Calculated results with some random noise added

* m-HfO₂, indium-aluminum pair (In_Hf–Al_Hf): approximate DFT-HSE06 (remark: the host may rearrange around Al_Hf–In_Hf(0)) binding energy (positive if they attract) (Al_Hf(0) + In_Hf(0) → Al_Hf–In_Hf(0)) 2.01 eV
* HfZrO4 in Pc, C on O's site next to interstitial H, an ordered alloy: approximate DFT-HSE06 binding energy (positive if they attract) (C_O(0) + H_i(+1) → C_O–H_i(+1)) 1.72 eV